These notes report only estimates from a machine-learned model of what the named methods would give, not calculations or measurements. Some random noise has been added.

The table lists the ML-estimated r²SCAN solute segregation energy (energy with the dopant at its preferred interface site less that with it in the semiconductor) for the CaPb3/Si(100) heterointerface hosting substitutional Bi on the Si site (remark: an idealized interface) as about -2.0 eV.
According to ML-estimated r²SCAN, the segregation energy per dopant atom for the C_Ge substitutional defect where Pt3Si (cementite type) meets Ge(111) (remark: an idealized interface) equals 0.21 eV.
The ML-estimated r²SCAN bulk-to-interface segregation energy for substitutional Mg on the Si site in the interfacial region of IrSi/Si(110) (remark: an idealized interface) is -3.4 eV.
Evaluating the dopant segregation energy (best interface site relative to the semiconductor interior, negative if the interface is preferred) for substitutional Se located at the SiGe(100)/amorphous La0.9Ga0.1O1.5 boundary (remark: an idealized interface; a learned potential made the glass) with ML-estimated r²SCAN gives -0.8 eV.
Here the solute segregation energy (energy with the dopant at its preferred interface site less that with it in the semiconductor) for Be on a host lattice site sitting between the HfRh film and the Si(111) surface (remark: an idealized interface) is given by ML-estimated r²SCAN as -2.1 eV.
ML-estimated r²SCAN predicts the solute segregation energy (energy with the dopant at its preferred interface site less that with it in the semiconductor) for the Mg_Ge substitutional defect sitting between the VSi2 (CrSi2 type) film and the Ge(100) surface (remark: an idealized interface) to be -1.1 eV.
Method: ML-estimated r²SCAN; property: interface segregation energy; structure: substitutional Al at the interface that SiGe3(001) forms with amorphous Al0.7Ca0.3O1.35 (remark: an idealized interface; a learned potential made the glass); value: -0.5 eV.
For substitutional Ge on the Si site at the V2B3/Si(100) interface (remark: an idealized interface), we find the ML-estimated r²SCAN solute segregation energy (energy with the dopant at its preferred interface site less that with it in the semiconductor) to be -0.3 eV.
The entry for the F_i defect at the interface between WIr and SiGe(100) (remark: an idealized interface) records the ML-estimated r²SCAN best-site segregation energy as -1.24 eV.
With ML-estimated r²SCAN, the interfacial segregation energy (energy at the preferred interface site, taking the semiconductor interior as zero) for an interstitial Fe atom where amorphous Ta0.6Si0.4O2.3 meets Si(100) (remark: an idealized interface; a learned potential made the glass) is about 0.0 eV.
The ML-estimated r²SCAN result for the dopant segregation energy of a single W interstitial at an interface site in the amorphous Zr0.7La0.3O1.85/Si(100) stack (remark: an idealized interface; a learned potential made the glass) is -0.1 eV.
The ML-estimated r²SCAN prediction for the interfacial segregation energy (energy at the preferred interface site, taking the semiconductor interior as zero) of S at a site normally held by Si placed at the WB2-on-Si(111) interface (remark: an idealized interface) is -2.62 eV.
In the case of Ni on Si(100) with In occupying one Si site at the interface (remark: an idealized interface), the bulk-to-interface transfer energy (dopant energy at the best interface site minus that in the semiconductor) from ML-estimated r²SCAN is -2.66 eV.
Method: ML-estimated r²SCAN; property: solute segregation energy (energy with the dopant at its preferred interface site less that with it in the semiconductor); structure: substitutional In at the interface between ErBi and Si(111) (remark: an idealized interface); value: about -1.2 eV.
The segregation energy per dopant atom for interstitial Al where amorphous Al0.8Y0.2O1.5 meets Ge(100) (remark: an idealized interface; a learned potential made the glass), according to ML-estimated r²SCAN, is about -4.4 eV.
